Estimates, from a fitted model

# ML-estimated θ_D [K]; ML-estimated volume per atom [Å³ per atom]; ML-estimated total thermal conductivity [W/(cm K)]
DySi2N2 | 528 13.51 0.180
AgInMg₂Se₄ | 209 26.7 0.0138
HgAl₂ | 253 19.90 0.54
Sr₃SiVO₇ | 449 13.98 0.0173
TmAsPd | 258 18.75 0.0234
BeMn₂ | 610 10.47 0.148
Ni₂O | 391 10.00 0.239
Sn₂InKSe₆ (#166) | 162 29.6 0.0095
Cu₀.₇₅Ag₀.₂₅Bi | 136 22.5 0.188
Sr2Ce2WO9 | 384 14.56 0.0219
Ti₁.₃₄Au₀.₆₆ (#11) | 307 16.83 0.251
Au0.5Pd0.5Te2 | 185 25.7 0.0164
Pt₄Lu₆O₁₇ | 351 11.67 0.0425
Ni₂Ga (#227) | 363 11.62 0.264
NiYS₂ | 334 18.48 0.0263
PtSi₂ (#58) | 368 15.50 0.281